# Surrogate-model predictions for known or invented materials

With ML-r2SCAN+rVV10, we obtain for C4H6I2O4 (P6222) an elastic stiffness constant C12 of 11 GPa.
With ML-r2SCAN+rVV10, we obtain for P10 Se3 (R-3m) a phonon free energy Fph(200 K) of 29.1 meV/atom.
With ML-r²SCAN, we obtain for Ca1 Sr2 Zn6 (P6/mmm) an ε″ (interband, 1 eV) of 19.7.
With ML-r2SCAN shifted to the HSE06 gap, we obtain for O8 Rb3 Te2 Tl1 (P-3m1) a linear absorption coefficient (direct transitions, 589 nm) of 0.0 per μm.
Calculations on Fe8 Nb1 Pd36 Ti3 (P4/mmm) with ML-r²SCAN yield an ε″ (interband, 0.5 eV) of 48.
Calculations on F2 O1 Se1 Sm2 (P63/m) with ML-r²SCAN yield an absolute infrared intensity of the most intense band of 658 km/mol.
Calculations on Cs2In7Sb (P-4m2) with ML-r²SCAN yield a bulk modulus under hydrostatic loading of 30 GPa.
With ML-HSE06, we obtain for Sr on Ca's site in KCaF3 (Pnma) (remark: further charges may be stable) a (+1/0) level's depth below the conduction band minimum of 6.73 eV.